ML-r2SCAN+rVV10 with HSE06 band edges gives Fd-3m LaPt2(111) on I4/mmm Ca4Bi2O(001) (remark: this method failed a lab check) an electron barrier of 0.56 eV.
ML-r²SCAN gives NaLaAg17 (P-4) a shear modulus of 23.3 GPa.
ML-r²SCAN predicts that beta-Mn-type Mo3Co2N(211) surface has a surface energy of 2.75 J/m2.
ML-HSE06 gives RaLaYTiGaO7 (Cm) an estimated band gap of 2.28 eV.
ML-r2SCAN+rVV10 with HSE06 band edges gives MgS (100)/trigonal La2O3 (01-11) a valence offset (film less substrate) of 0.97 eV.
ML-r²SCAN predicts that a largely disordered PtTi/Al2O3 gate stack, interfacial oxygen 2 nm⁻² (remark: a learned potential made the glass) has a unrelaxed work of separation of 3.34 J/m².
ML-r²SCAN predicts that Ho(CH3ON)2(HCO2)3 (C2) has a hole mass of 5.5 m_e.
ML-r²SCAN predicts that Ca2TiGeO6 (Fm-3m) has a hole mass of 1.62 m_e.
ML-r2SCAN+rVV10 predicts that NaCdBSe3 (P-1) has a mean lattice thermal conductivity with one isotope of each element at 300 K by the Boltzmann equation in r2SCAN of 0.65 W/(m K).
ML-HSE06 predicts that melt-quenched amorphous As30Se44Si10Te16 (remark: a learned potential made the glass) has an estimated gap without tail states of 2.05 eV.
ML-r²SCAN predicts that Hf2Ni3IrIn2 (Pn-3m) has a shear modulus of 50 GPa.
ML-HSE06 predicts that KInO2(10-14) surface (R-3m) (from the bulk band edges) has an ionization energy of 5.34 eV.
ML-GW (G₀W₀@r2SCAN) predicts that Na10Zn4Si4O17 (P-43m) has an estimated band gap of 5.87 eV.
ML-r²SCAN predicts that FeIn2SiSe6 (C2/c) has an electronic permittivity by r2SCAN of 7.72.
ML-r²SCAN gives Nb3P(10-17) surface (R-3m) a surface energy of 2.20 J/m2.
ML-r²SCAN predicts that Au3NbZn8 (R3m) has a formation energy of -0.14 eV/atom.